Machine-learning estimates, not calculations

Task: estimate the ML-HSE06 result for Ni migration by the vacancy mechanism in SiC [F-43m] (3C, on Si's site, paired with a vacancy of Si, charge +1).
Answer: migration barrier 5.19 eV